Estimated by a model fitted to DFT

According to surrogate HSE06, S on O's site next to Zn on Hf's site in HfZrO4 [Pc] (an ordered alloy) has a pair binding energy (isolated defects minus complex) for (S_O-Zn_Hf) (q = -4) formed from S_O (q = 0) + Zn_Hf (q = -4) of 1.1 eV. At the ML-predicted HSE06 level, the B_Hf–H_i center in monoclinic HfO2 shows a pair binding energy (isolated defects minus complex) for (B_Hf-H_i) (q = -2) formed from B_Hf (q = -1) + H_i (q = -1) of 1.16 eV. According to estimated HSE06, substitutional titanium on the carbon site neighboring substitutional vanadium on the silicon site in 4H-SiC has a pair binding energy (isolated defects minus complex) for (Ti_C-vanadium_Si) (q = -1) formed from Ti_C (q = 0) + vanadium_Si (q = -1) of 0.55 eV.